Machine-learning estimates, not calculations

estimated HSE06 gives a nearest-neighbor pair of an extra, interstitial O atom and a Bi_Si substitution in zinc-blende SiGe (F-43m) (an ordered alloy) a binding energy with the Fermi level at mid-gap of 0.05 eV.
ML-HSE06 predicts that the Ge_Si-O_C complex in 3C-SiC (remark: shallow levels aren't counted) has a +1/0 ionization level above the VBM of 2.15 eV.
ML-estimated HSE06 predicts that Si at a site normally held by Hf in the first coordination shell of interstitial K in HfO2 (Pca21) (remark: shallow levels aren't counted) has a transition level for +1/-1 relative to the VBM of 4.88 eV.
estimated HSE06 gives an extra, interstitial Li atom paired with interstitial Mn in bixbyite In2O3 (remark: shallow levels aren't counted) a transition level above valence band (+4/+3) of 0.95 eV.
surrogate r2SCAN predicts that Ar on interstitial sites carrying total charge 0 in Y2O3 (Ia-3) (bixbyite) has an activation energy for migration of 1.26 eV.
ML-predicted r2SCAN gives mobile interstitial S, q = 0 in hexagonal La2O3 a migration energy of 0.88 eV.
ML-predicted HSE06 predicts that N on O's site next to interstitial Li in wurtzite BeO (P63mc) has an energy lowering upon pairing, N_O(-1) + Li_i(-1) → N_O–Li_i(-2) of -0.21 eV.
ML-HSE06 predicts that Ga at a site normally held by Al in the first coordination shell of As at a site normally held by Al in θ-Al2O3 has a binding energy (Fermi level at the conduction band's bottom) of 0.03 eV.
ML-predicted HSE06 predicts that Ca on Zr's site next to Lu on Hf's site in Hf0.5Zr0.5O2 in hafnia's polar orthorhombic form, with Hf and Zr in alternate (001) planes has a pair binding energy at total charge +1 of 0.83 eV.
ML-predicted HSE06 predicts that a vacancy on the Ga sublattice adjacent to one Hf atom in place of a host Ga atom in wurtzite GaN (remark: shallow levels aren't counted) has a ε(+1/0) − E_V of 0.79 eV.
ML-estimated HSE06 predicts that a nearest-neighbor pair of a H_i interstitial and substitutional Si on the Zr sublattice in monoclinic ZrO2 has a charge-neutral pair binding energy of 1.09 eV.
ML-estimated HSE06 gives a vacancy of O next to interstitial Li in α-quartz SiO2 (remark: shallow levels aren't counted) a (+1/0) level measured from the valence band maximum of 5.91 eV.
surrogate HSE06 gives W migration by the interstitial mechanism in InGaZnO4 (P2/m) (ordered crystalline, charge +1) an energy barrier for diffusion (excluding formation) of 1.01 eV.
ML-estimated r2SCAN predicts that Pt migration by the interstitial mechanism in CdTe (F-43m) (zinc-blende, charge +2) has a diffusion barrier of 0.81 eV.
ML-HSE06 predicts that Mo occupying one Ga site directly beside one Te atom in place of a host Sb atom in zinc-blende GaSb (F-43m) (remark: shallow levels aren't counted) has a ε(+1/0) − E_V of 0.3 eV.
surrogate HSE06 gives interstitial F as a nearest neighbour of an interstitial H atom in diamond (C) a binding energy (positive if they attract) (F_i(-1) + H_i(0) → F_i–H_i(-1)) of 0.51 eV.